Output of a DFT surrogate (not first-principles results):

ML-r2SCAN, quasi-harmonic to first order run on KNbN₂ (Fd3̄m, cubic) finished: mean linear thermal expansion at 300 K by r2SCAN = 3.4 10⁻⁶/K
ML-DFT-r2SCAN run on (100) HfCBr₄Cl₂ surface (Cm, monoclinic) finished: ionization potential = 7.32 eV
ML-r2SCAN+rVV10 run on C2H4CdBr2N4 (P21/c) finished: bulk modulus = 19.4 GPa
ML-r2SCAN+U run on Sr2NiF6 (Pna21) (remark: without LO-TO splitting) finished: highest zone-center phonon = 486 cm-1